| Crystal | Symmetry | System | Functional | Result |
|---|---|---|---|---|
| Sb3Te2Rh3Se | P213 | - | ML-DFT-r2SCAN | lattice contribution to the thermal conductivity at 300 K (directional average, single isotope per element, r2SCAN + BTE) 11.6 W/(m·K) |
| potassium triselenide | Immm, No. 71 | absolute temperature 300 K | ML-DFT-r2SCAN | kL (no isotope scattering) 1.05 W/(m·K) |
| ordered BSe0.5S0.5 | P-3m1, No. 164 | absolute temperature 300 K | ML-DFT-r2SCAN | kL (no isotope scattering) 113 W/(m·K) |
| Ag3RuO4 | P4122 | at 300 K | ML-DFT-r2SCAN | kL (no isotope scattering) 1.35 W/(m·K) |